Estimates, from a fitted model

# ML-estimated band gap E_g [electronvolts]; ML-estimated high-frequency dielectric constant; ML-estimated melting temperature [K]; ML-estimated shear modulus [GPa]
NaSc₀.₂In₀.₈Te₂ | 1.41 7.7 966 12
CuTe₅H₆AuN₃O | 1.28 7.2 596 10
CrI₂.₉₇Ni₀.₀₃ | 0.87 7.0 809 11
Li9Ti3BW3O21 | 3.63 3.9 1299 50
In₁.₈₄Cu₀.₁₆Se₂.₆ | 1.32 7.3 1154 15
Sn2ZrS6 | 1.80 7.1 1182 22
CsMn2S2 | 2.22 4.9 1524 17
CdAsPSe | 1.32 10 1013 21
Fe3P0.8Cl0.2O7 | 2.51 4.3 1446 48
Zn₁.₁Ga₁.₈Ge₀.₀₉Si₀.₀₁O₄ | 4.54 3.5 1876 71
K₃I₅Br₂ | 2.14 3.7 520 4.6
Al₄Zn₂Ag₂Te₉ | 2.24 7.1 1214 20
CuTe₂.₄AuSe₁.₆ | 0.25 20 880 21
K₀.₂₅Na₀.₇₅ScTe₂ | 1.41 7.4 1407 20
GaCu0.25Li0.75S2 (I-42d) | 3.12 4.9 1260 27
ScNiOSe (P4/nmm) | 0.69 11 1636 39